{"compound": "ZrxSi1−xO2 (x = 0.9)/single-layer WS2 stack", "method": "ML-r2SCAN with hybrid band edges", "remark": "a learned potential made the glass; this method failed a lab check", "ΔEc (Zr0.9Si0.1O2 relative to WS2) [eV]": 1.46}